# Predictions of a model fitted to DFT for materials that may not exist (not first-principles results)

Task: estimate the ML-HSE06 result for La$_2$O$_6$PdSi [P1].
Answer: predicted band gap 3.04 eV

Task: estimate the ML-HSE06 result for AlAsGe$_8$ [R3m].
Answer: predicted band gap 0.76 eV

Q: What does ML-HSE06+D3 give for Rb3Y(AsO4)2 [P-3m1]?
A: The predicted band gap is 5.93 eV.

Q: What does ML-HSE06 give for CsNa$_2$O$_6$Rb$_2$Re [C2/m]?
A: The predicted band gap is 3.63 eV.

Task: estimate the ML-HSEsol result for Sc$_2$Ge$_2$O$_7$ (scandium digermanate) [C2/m].
Answer: predicted band gap 6.30 eV

Task: estimate the ML-HSE06 result for LaPO$_4$ (lanthanum orthophosphate) [P2$_1$3].
Answer: predicted band gap 7.25 eV

Q: What does ML-HSE06 give for LaB$_4$ (lanthanum tetraboride) [Pnma]?
A: The predicted band gap is 0.00 eV.

Task: estimate the ML-HSE06 result for C$_{14}$H$_{15}$AlBBr$_4$NO$_2$ [P-1].
Answer: predicted band gap 3.54 eV

Q: What does ML-HSE06 give for Ca$_4$O$_{13}$Tl$_6$ [Iba2]?
A: The predicted band gap is 1.22 eV.

Task: estimate the ML-DD-r²SCANH with spin-orbit coupling result for BiMo$_2$O$_7$Os [P2$_1$2$_1$2$_1$].
Answer: predicted band gap 1.06 eV

Q: What does ML-HSE06 give for As$_6$CaSr$_3$Ta$_2$ [C2/m]?
A: The predicted band gap is 0.00 eV.

Q: What does ML-HSE06 give for BaHfO$_6$W [Pnma]?
A: The predicted band gap is 4.68 eV.

Q: What does ML-HSE06 give for Ca$_2$Cu$_2$LaO$_7$Tl [Pmm2]?
A: The predicted band gap is 2.23 eV.

Task: estimate the ML-HSE06 result for Al$_2$Nd$_2$SbTe$_3$ [Cmcm] (remark: 4f levels left out).
Answer: predicted band gap 0.00 eV

Task: estimate the ML-HSE06 result for Bi$_3$Cu$_4$F$_{17}$ [P1].
Answer: predicted band gap 4.59 eV

Task: estimate the ML-HSE06 result for La4In2N [I4/mmm].
Answer: predicted band gap 0.00 eV

Task: estimate the ML-HSE06 result for KHf6ScCN8 [P-1].
Answer: predicted band gap 1.45 eV

Task: estimate the ML-HSE06 result for As$_3$CuZn$_2$ [Cc].
Answer: predicted band gap 0.00 eV

Task: estimate the ML-DD-r²SCANH with spin-orbit coupling result for NaLaTiWO7 [Pmmn].
Answer: predicted band gap 4.27 eV

Q: What does ML-HSE06 with spin-orbit coupling give for Al$_2$Ni$_2$Si [Pmmn]?
A: The predicted band gap is 0.00 eV.

Task: estimate the ML-HSE06 result for Cd$_3$In$_3$Li$_4$ScSe$_{11}$ [Cm].
Answer: predicted band gap 2.29 eV

Q: What does ML-HSE06 give for NaNb$_2$O$_8$Sb [P2$_1$/c]?
A: The predicted band gap is 4.45 eV.

Task: estimate the ML-GW (G0W0 from r²SCAN) result for Tl2Ba2GeSe5 [P-1].
Answer: predicted band gap 2.53 eV

Q: What does ML-HSE06 give for BLiRb$_2$S$_3$ [C2]?
A: The predicted band gap is 3.87 eV.

Q: What does ML-DD-r²SCANH with spin-orbit coupling give for AgBaInSe$_3$ [Cmcm]?
A: The predicted band gap is 1.02 eV.

Task: estimate the ML-HSE06 result for K$_3$Pu$_2$S$_6$U [C2/m].
Answer: predicted band gap 0.65 eV

Q: What does ML-HSE06 give for C$_4$H$_8$N$_2$O$_3$ [P2$_1$]?
A: The predicted band gap is 6.13 eV.

Q: What does ML-HSE06 give for ScBi2P4IrO17 [C2/c]?
A: The predicted band gap is 2.00 eV.

Q: What does ML-HSE06 give for BrCd$_2$Mg$_2$PSe$_2$ [Pc]?
A: The predicted band gap is 2.39 eV.

Task: estimate the ML-HSE06 result for HMnNiO$_3$ [Cmc2$_1$].
Answer: predicted band gap 3.21 eV

Task: estimate the ML-HSE06 result for BiNi$_2$O$_6$Sc [R3].
Answer: predicted band gap 2.35 eV

Q: What does ML-HSE06 give for K6SrMg2PaF16 [P-3m1]?
A: The predicted band gap is 3.00 eV.